Surrogate-model predictions

Calculations on a nearest-neighbor pair of a Ta_Hf substitution and Sc on the Hf site in monoclinic HfO2 with estimated HSE06 (remark: shallow levels aren't counted) yield a thermodynamic charge transition level (0/-1) from the valence band of 4.79 eV.
Calculations on the nearest-neighbour pair of one Cl atom in an interstitial position and the O vacancy in hexagonal La2O3 with surrogate HSE06 (remark: shallow levels aren't counted) yield a E(+3/+1) − E_VBM of 2.02 eV.
With ML-HSE06, we obtain for the Pt_C-Si_C complex in C in Fd-3m (remark: shallow levels aren't counted) a 0/-1 charge-state transition energy above the VBM of 3.13 eV.
Calculations on the Be_Si-Sn_C complex in 4H-SiC with ML-predicted HSE06 (remark: shallow levels aren't counted) yield a location of ε(+2/+1) above the valence band edge of 0.35 eV.
Calculations on substitutional Ta on the Si site in the first coordination shell of the Cl_O substitutional defect in HfSiO4 in I41/amd with ML-estimated HSE06 (remark: shallow levels aren't counted) yield a E(+1/0) − E_VBM of 5.1 eV.
Calculations on the first-neighbour pair formed by the Co interstitial and one La atom in place of a host Al atom in alpha-Al2O3 with ML-estimated HSE06 (remark: shallow levels aren't counted) yield a location of ε(0/-1) above the valence band edge of 7.02 eV.
Calculations on a nearest-neighbor pair of a C_i interstitial and Be in place of one Ge atom in diamond-cubic Ge in Fd-3m with ML-predicted HSE06 (remark: shallow levels aren't counted) yield a (0/-1) level measured from the valence band maximum of 0.34 eV.
Calculations on the nearest-neighbour configuration of C occupying one O site and the K_i defect in MgO in Fm-3m with surrogate HSE06 (remark: shallow levels aren't counted) yield a position of the +5/+3 level above the VBM of 1.33 eV.
Calculations on the Cl_O-Cu_Sc complex in cubic Sc2O3 in Ia-3 with ML-predicted HSE06 (remark: shallow levels aren't counted) yield an energy of the -1/-2 transition above the valence band top of 5.63 eV.
With ML-estimated HSE06, we obtain for Na on Si's site next to Nb on Si's site in α-quartz SiO2 (remark: shallow levels aren't counted) a ε(0/-1) referenced to the valence band edge of 2.94 eV.
Calculations on interstitial Ga next to interstitial O in β-Ga2O3 with ML-predicted HSE06 (remark: shallow levels aren't counted) yield a +3/+1 ionization level above the VBM of 1.72 eV.
With ML-HSE06, we obtain for a Na_Zr substitution beside Ca substituting for Zr in monoclinic ZrO2 (remark: shallow levels aren't counted) a (+1/-1) level measured from the valence band maximum of 0.74 eV.
With ML-predicted HSE06, we obtain for a complex of C substituting for Ga and Fe at an interstitial site at nearest-neighbour separation in wurtzite GaN (remark: shallow levels aren't counted) a E(+3/+2) − E_VBM of 0.93 eV.
With surrogate HSE06, we obtain for Nb replacing an Al atom next to an extra, interstitial Na atom in zinc-blende AlAs (remark: shallow levels aren't counted) a thermodynamic +2/+1 level above the valence band of 0.69 eV.
Calculations on a Te_As substitution next to interstitial beryllium in zinc-blende GaAs in F-43m with surrogate HSE06 (remark: shallow levels aren't counted) yield a transition level for +3/+1 relative to the VBM of 0.5 eV.
Calculations on a complex of Al replacing a Si atom and Au replacing a Si atom in diamond cubic Si with ML-estimated HSE06 (remark: shallow levels aren't counted) yield a ε(0/-1) referenced to the valence band edge of 0.61 eV.